Calculated results with some random noise added

Formula & System & Method & Remark & (-2/0) charge transition level above the VBM [eV] \\
\hline
monoclinic HfO$_{2}$ & $\mathrm{S_{O}}$–$\mathrm{V_{Hf}}$ & approximate HSE & S_O–v_Hf(0) can rearrange into a lower defect; S_O–v_Hf can rearrange into a lower defect & 3.94 \\